Predictions of a model fitted to DFT (not calculations):

Compound & Symmetry & System & Theory & Remark & Result \\
\hline
AgHg2InSe4 & #13 & (010) surface, from the bulk band edges & ML-r2SCAN+rVV10 & - & IP 5.47 eV \\
Rb2Al4SnTe8 & #5 & rubidium monovacancy (V_Rb) & ML-r2SCAN+rVV10 with HSE06 band edges & further charges may be stable & (0/-1) defect level above the top of the valence band 0.28 eV \\
Cu2CdSnTe3S & Cm & Mg on Cu's site & ML-r2SCAN+rVV10 with HSE06 band edges & further charges may be stable & (+1/0) defect level above the top of the valence band 0.66 eV \\
ordered Hg0.5Cd0.5Te & #115 & interstitial hydrogen (H_i) & an ML model of the study of a defect (r2SCAN+rVV10, against HSE06's band edges) & further charges may be stable & defect formation energy for a midgap Fermi level, minimized over the allowed atomic chemical potentials 1.42 eV \\
GeTe2 & I4/mcm & (213) surface & ML-r2SCAN+rVV10 & - & γ_surf 0.25 J/m² \\
Pd (100) contact to 1L SnS & - & - & ML-r2SCAN+rVV10 & - & unrelaxed interfacial cleavage energy 2.48 J/m² \\
TiPt3 on CdSe(000-1) & - & - & ML-r²SCAN & - & interface energy E_int 1.01 J/m² \\
AlN (10-10)–ScCu2Ga interface & - & - & ML-r2SCAN with HSE06 band edges & this method failed a lab check & n-type barrier height 2.44 eV \\
AlP (001)–Sc3In interface & - & - & ML-r2SCAN with HSE06 band edges & this method failed a lab check & n-type barrier height 0.27 eV \\
Na2LaGdSi4O12 & #71 & - & ML-r²SCAN & - & m_e* 1.01 m₀ \\
anti-K2NiF4-type Ca4Bi2O (001) on cubic Nb3Pt (111) & - & - & ML-r2SCAN+rVV10 & this method failed a lab check & work of separation W_sep 2.08 J/m² \\
SrYAgS3 & #11 & carriers: electrons & ML-HSE06 with spin-orbit coupling where it matters, over all directions & - & m_e* 0.50 m₀ \\
CaIn3O(AsO4)3 & #11 & - & ML-r2SCAN+U & - & hole effective mass m_h* 5.5 m₀ \\
CuPd2PbO6 & #65 & - & ML-r²SCAN & - & shear modulus G 54 GPa \\
tetragonal WSi2 (001) on rhombohedral Bi2Se3 (0001) & - & - & ML-r2SCAN+rVV10 & this method failed a lab check & work of separation W_sep 0.75 J/m² \\
AlAs (001)–Hf4CuSi4 interface & - & - & ML-r²SCAN & - & interface energy E_int 0.83 J/m² \\